Surrogate-model predictions

With surrogate r2SCAN+rVV10, we obtain for Ge(100) on KLaS₂(101̄4) an interface separation energy of 0.65 J/m2. With surrogate r2SCAN+rVV10, we obtain for P42/mnm IrO2(101) on P63/mmc Re(0001) an interface separation energy of 3.98 J/m2. With surrogate r2SCAN+rVV10, we obtain for a film of Li(110) on TiSi(210) (remark: this method has passed no lab check, and failed one on pairs that react) a work of interfacial separation per unit area of 1.82 J/m2. Calculations on PtTe(0001) on HfTe₂(0001) with surrogate r2SCAN+rVV10 yield an interface separation energy of 0.44 J/m2.